Neural-network predictions for known or invented materials (not simulated directly)

ML-r2SCAN+rVV10, averaged at 300 K run on tetragonal SnInLiSe₄ [I4̄, No. 82] finished: mean hole effective mass mh* = 0.97 m_e
ML-r2SCAN+D3 run on amorphous Ga14Ge8Te78 (remark: a learned potential made the glass) finished: ΔE_form = -0.04 eV atom⁻¹
ML-HSE06 run on triclinic MnS₂O₆ [P1̄, No. 2] finished: optical permittivity ε_opt = 2.62
ML-HSE06 with spin–orbit coupling run on In₀.₀₆₂₅Al₀.₉₃₇₅Sb/GaSb interface, coherently strained to (001)-oriented Al₀.₀₆₂₅Ga₀.₉₃₇₅Sb (remark: this method failed a lab check) finished: CBO (second layer − the first layer) = -0.44 eV
ML-r2SCAN+rVV10 run on hexagonal Ru (0001) on cubic NdSe (100) (remark: this method failed a lab check) finished: interface separation energy = 2.35 J m-2
ML-r2SCAN with HSE06 band edges run on NbIr₃/6H-SiC (0001̄) interface (remark: this method failed a lab check) finished: n-type SBH = 0.92 eV
ML-r2SCAN run on monoclinic PbLiH₃ [P2₁/m, No. 11] finished: high-frequency dielectric constant ε∞ (r2SCAN) = 5.57
ML-HSE06 run on monoclinic La₂Bi₂TeSe₅ [P2₁/m, No. 11] finished: predicted band gap = 1.20 eV
ML-HSE06 with spin–orbit coupling run on Si₀.₆₈₇₅Ge₀.₃₁₂₅/Si₀.₄₆₈₇₅Ge₀.₅₃₁₂₅ interface, coherently strained to (110)-oriented Si₀.₇₅Ge₀.₂₅ (remark: this method failed a lab check) finished: CBO (second layer − the first layer) = 0.08 eV
ML-r2SCAN run on amorphous Si88Zr12 oxynitride with 75% N (remark: a learned potential made the glass) finished: ε(0) = 9.3
ML-HSEsol run on cubic Zn₃Al₆Te₄S₈ [Fm3̄m, No. 225] finished: predicted band gap = 2.26 eV
ML-r2SCAN+rVV10 run on monoclinic PuNpRb₂S₄ [P2/m, No. 10] finished: average LTC at room temperature excluding isotope scattering, from r2SCAN Boltzmann transport calculations = 3.20 W/(m K)